Estimates, from a fitted model

Likewise, SiCuSe3 possesses an ML-estimated refractive index of 3.1.